ML-r²SCAN gives HfPd$_{8}$Al$_{2}$ (Immm, No. 71) a stiffness matrix element C$_{11}$ of 233 GPa.
ML-r²SCAN predicts that Mn$_{6}$FeGeSe$_{8}$ (F$\bar{4}$3m, No. 216) has a stiffness matrix element C$_{11}$ of 63 GPa.